| Crystal | Symmetry | Method | Remark | Minimum lattice contribution to the thermal conductivity [W/m·K] |
|---|---|---|---|---|
| Pd$_{15}$Si$_{4}$ | I$\bar{4}$3d | ML-DFT-r2SCAN | probably metallic, and in good metals electrons carry most of the heat | 0.813 |